Surrogate-model predictions

* rock-salt magnesia, migration of the Sn interstitial, net charge 0: surrogate HSE06 migration barrier 0.64 eV
* wurtzite aluminium nitride, diffusion of Al-site Na via Al vacancies, net charge -5: ML-predicted r²SCAN migration barrier 2.52 eV
* BN in P63/mmc, Se migration by the interstitial mechanism, hexagonal, charge +2: estimated HSE06 migration barrier 0.42 eV
* orthorhombic disilicon dinitride oxide, migration of the Hf interstitial, net charge +4: surrogate r²SCAN migration barrier 1.55 eV